Machine-learning estimates for possibly hypothetical materials:

When Sc4SbI5 (space group C2/m) is calculated with ML-DFT-PBEsol, the compression modulus is 26.4 GPa.
We ran ML-DFT-r2SCAN on Sc3In (space group P63/m) and found that its compression modulus is 63 GPa.
We ran ML-r2SCAN+rVV10 on BaSr2TeS4 (space group Imma) and found that its compression modulus is 45.4 GPa.
We ran ML-DFT-r2SCAN on Mg2Zn6In (space group I4/mmm) and found that its compression modulus is 65 GPa.
We ran ML-DFT-r2SCAN on La4YPd5 (space group P4/mmm) and found that its compression modulus is 77 GPa.
When InSi23 (space group Pm-3n) is calculated with ML-DFT-r2SCAN, the compression modulus is 85 GPa.
When Y2CoAl8 (space group Cmmm) is calculated with ML-DFT-r2SCAN, the compression modulus is 91 GPa.
We ran ML-DFT-r2SCAN on Gd4TeIrRh3F3 (space group Pmc21) and found that its compression modulus is 104 GPa.